ML estimates for real and hypothetical materials (not calculations):

Calculations on Bi2MnO4 (P21/c) with ML-r²SCAN+U yield an elastic shear modulus of 18.2 GPa.

With ML-r²SCAN with HSE06 band edges, we obtain for the N(S) defect in Cu2BeSiS4 (I-42m) (remark: further charges may be stable) a trap level Et − Ev (1-/0) of 0.63 eV.

With ML-DFT-HSE06, we obtain for the manganese(II) diarsenate(101) surface (P21/c) (from the bulk band edges) a valence band maximum below the vacuum level of 7.16 eV.

With ML-r²SCAN with HSE06 band edges, we obtain for the Gd(Bi) defect in AgBiSCl2 (Cmcm) (at the allowed chemical potentials that minimize its formation energy) (remark: further charges may be stable) a ΔHf (EF = E_VBM + Eg/2) of 0.18 eV.

With ML-DFT-r2SCAN, we obtain for BiPt2Ga2 (I4/mmm) a predicted band gap of 0.00 eV.

With an ML model of the study of a defect (r²SCAN, against HSE06's band edges, with one trapped carrier's self-interaction removed), we obtain for the Cd(i) defect in LaGaPoO6 (P-31c) (remark: further charges may be stable) a ΔEf of the defect at midgap under optimal growth conditions for its formation of 1.27 eV.

Calculations on Zr on P's site in Be2Sn2As3P (C2) (in the growth that favours it most) with ML-r²SCAN with HSE06 band edges (remark: further charges may be stable) yield a ΔHf (EF = E_VBM + Eg/2) of 3.23 eV.

Calculations on RbTh2(PO4)3 (C2/c) with ML-DFT-r2SCAN yield an electronic dielectric permittivity εel (r2SCAN meta-GGA) of 3.16.

Calculations on an isolated Mn solute atom in columbium (Im-3m) with ML-DFT-r2SCAN yield a solution energy E_sol (elemental solute reference) of 0.19 eV.

With ML-DFT-r2SCAN, we obtain for the TiMn7O16(100) surface (Immm) (from the bulk band edges) a valence band maximum below the vacuum level of 7.39 eV.

Calculations on the crystalline Zr3HfN4–a-Al2O3 interface with ML-DFT-r2SCAN (remark: a learned potential made the glass) yield a rigid work of separation of 1.28 J/m2.

Calculations on the neutral V(Cr) defect in Cr5Mn3AlB18 (P3m1) (Cr-rich) with ML-DFT-r2SCAN yield a formation enthalpy of 2.12 eV.

Calculations on Ca9Mg3V10Ga5Ru12 (Cmcm) with ML-DFT-r2SCAN yield a Drude plasma energy ħΩ_p of 1.86 eV.

Calculations on P on Se's site in InSe (C2/m) (in the growth that favours it most) with ML-r²SCAN+rVV10 with HSE06 band edges (remark: further charges may be stable) yield a ΔHf (EF = E_VBM + Eg/2) of 0.83 eV.

With ML-r²SCAN with hybrid band edges, we obtain for the a-Zn0.9Ti0.1O1.1/Ge insulator-semiconductor interface (remark: a learned potential made the glass; this method failed a lab check) an electron barrier height of 0.37 eV.

With ML-DFT-r2SCAN, we obtain for SrZr2Ga2S5O3 (Pmn21) an electronic dielectric permittivity εel (r2SCAN meta-GGA) of 5.23.

With ML-DFT-r2SCAN, we obtain for Ag with Hg in solid solution (450 K) a free energy of solute segregation to grain boundaries of -0.15 eV.

With ML-RPBE, we obtain for the CaPtBa(210) surface (Pnma) a H adsorption energy (RPBE) of -0.36 eV.

With ML-DFT-r2SCAN, we obtain for Yb2Lu2Te5SO16 (P-1) a clamped-ion dielectric permittivity ε(∞) of 4.21.

With ML-r²SCAN on a learned potential's paths, we obtain for O migration by the vacancy mechanism in C6H5NO5S (P-1) (charge: -2, path: the easiest) a diffusion barrier of 0.90 eV.

With ML-r²SCAN with HSE06 band edges, we obtain for the Mg(Al) defect in aluminum(III) oxide (C2/m) (remark: further charges may be stable) a trap level Et − Ev (1-/0) of 1.35 eV.

Calculations on the AcWN3(100) surface (Pna21) with ML-DFT-r2SCAN yield a surface energy σ of 1.42 J/m2.

Calculations on ZnAl2SnO6 (P21) with ML-r²SCAN+rVV10 yield an effective mass of electrons of 0.35 m_e.

With ML-r²SCAN+rVV10 with HSE06 band edges, we obtain for Pnma Bi2S3(100) on P63/mmc WSe2(0001) a band offset VBM(film) − VBM(substrate) of -0.94 eV.

Calculations on ThSe (Fm-3m) with ML-PBEsol + SOC yield an electron-phonon resistivity at 300 K of 19.8 μΩ cm.

With ML-DFT-r2SCAN, we obtain for Pd3Ti on amorphous ZrO2 with 7 O/nm² between them (remark: a learned potential made the glass; this method failed a lab check) a Φm,eff of 4.99 eV.

Calculations on amorphous B63H35N2 at 1.923 g/cm³ with ML-r²SCAN+rVV10 (remark: a learned potential made the glass) yield a Young's modulus of 190 GPa.

Calculations on GaCr5Se8 (C2/m) with ML-DFT-r2SCAN yield a low-frequency dielectric constant of 24.4.

With ML-DFT-r2SCAN, we obtain for the Pb2Ti3O10(201) surface (C2/m) a surface energy σ of 0.87 J/m2.

Calculations on the Ag2In2TiTe4(110) surface (P42/mcm) with ML-r²SCAN+rVV10 yield a surface energy σ of 0.31 J/m2.

Calculations on Na6CoSe4 (P63mc) with ML-DFT-r2SCAN yield an effective mass of electrons of 7.1 m_e.

Calculations on Nb6Mo2CN (Fm-3m) with ML-DFT-r2SCAN yield a formation enthalpy of -0.44 eV per atom.